compound, space group, method, η_max of an ideal 0.5 μm thick solar cell (direct transitions only) [%]
Nb₃Br₇, "P4₁2₁2, No. 92", ML-r²SCAN+rVV10 shifted to the HSE06 gap, 27.3
Sr2Ga6TeSe11, Pnma, ML-r²SCAN+rVV10 shifted to the HSE06 gap, 11.4
K3Hg2Cl2F5, P-62m, ML-r²SCAN shifted to the HSE06 gap, 0.0
Cs₂RbLi₂Cu₂F₁₄, "Pnma, No. 62", ML-r²SCAN shifted to the HSE06 gap, 19.7
NaMgCuH₆, "P4̄3m, No. 215", ML-r²SCAN shifted to the HSE06 gap, 0.5
Fr₂CuMnCl₆, "I4/mmm, No. 139", ML-r²SCAN+U+rVV10 shifted to the HSE06 gap, 25.5
KMnBr₅, "P1̄, No. 2", ML-r²SCAN+U+rVV10 shifted to the HSE06 gap, 22.9
CaBe₂Si₂O₇, "Pmn2₁, No. 31", ML-r²SCAN shifted to the HSE06 gap, 0.0